# Learned estimates of DFT results for known or invented materials (not calculations)

ML-r²SCAN+U gives CaMgO2 in P21/m an estimated VBM–CBM gap of 4.61 eV.

an ML model of the study of adsorption in HSE06 (starting from r²SCAN's structures) gives a (110)-oriented Mn$_3$VS$_6$ surface in P1, #1 an E$_{ads}$(H) from HSE06 of -0.16 eV.

ML-r²SCAN+rVV10 with HSE06 band edges gives cubic SiC$_2$N$_4$(110) on trigonal MgAl$_2$C$_2$(10$\bar{1}$1) a VBM of the film relative to the substrate of -2.62 eV.

ML-r2SCAN predicts that a neutral Si vacancy defect (VSi) in Si$_2$Bi$_3$ in R$\bar{3}$, #148 (Si-rich) has an energy of formation of 0.52 eV.

ML-RPBE gives a (110)-oriented ThCo surface in I4$_1$/amd, #141 a DFT-RPBE CO adsorption energy of -1.89 eV.

an ML model of a dielectric-dependent hybrid + spin-orbit coupling predicts that a SrZrO$_3$/LaSc$_{0.5}$Y$_{0.5}$O$_3$ heterostructure, pseudomorphic on NdGaO$_3$(001) (remark: this method failed a lab check) has a CBM of the second layer relative to the first layer of 1.25 eV.

ML-r²SCAN with HSE06 band edges gives ScAg on AlSb(001) (remark: this method failed a lab check) an electron barrier height of 0.67 eV.

ML-RPBE predicts that a (10$\bar{1}$3)-oriented SrNi$_2$In$_9$ surface in P6/mmm, #191 has a H adsorption energy (RPBE) of -0.02 eV.